Within ML-HSE06, the (001) surface of Na2SO3 [P21/c] (from the bulk band edges) is found to have a VBM depth below vacuum of 6.10 eV.
The (10-1) surface of In2SbSe5 [C2/m] (from the bulk band edges) was studied in ML-r²SCAN+rVV10, where its VBM depth below vacuum equals 5.54 eV.
Within ML-HSE06, the (0001) surface of Si2Se3 [P-31m] (from the bulk band edges) is found to have a VBM depth below vacuum of 6.05 eV.
Within ML-HSE06, the (110) surface of Ca3In2As4 [Pnnm] (from the bulk band edges) is found to have a VBM depth below vacuum of 3.98 eV.
A (010)-oriented surface of Fe6KO3PH2Cl2 [P-1, #2] (from the bulk band edges) was studied in ML-HSE06, where its VBM depth below vacuum equals 4.41 eV.
The (101) surface of Cd9SiSe6S5 [C2] (from the bulk band edges) was studied in ML-r²SCAN+rVV10, where its VBM depth below vacuum equals 6.13 eV.
A (201)-oriented surface of AgTiS2O8 [C2/m, #12] (from the bulk band edges) was studied in ML-HSE06, where its VBM depth below vacuum equals 7.53 eV.
Within ML-r²SCAN, the (110) surface of NaPrSnSe3 [Imm2] (from the bulk band edges) (remark: 4f levels left out) is found to have a VBM depth below vacuum of 4.46 eV.